Estimates for ideal, clean interfaces

## cubic ScPt3(111)/hexagonal YCo5(10-10) interface
ML-predicted r2SCAN+rVV10 results
interfacial work of separation: 3.6 J/m^2

## Pnma SnS(100) on P4mm PbTiO3(210)
ML-predicted r2SCAN+rVV10 results
interfacial work of separation: 0.6 J/m^2

## hexagonal Pt2B(10-10)/cubic cobalt(110) interface
ML-predicted r2SCAN+rVV10 results
interfacial work of separation: 4.1 J/m^2

## cubic Mg3NF3(100)/cubic cadmium selenide (110) interface
ML-predicted r2SCAN+rVV10 results
interfacial work of separation: 0.5 J/m^2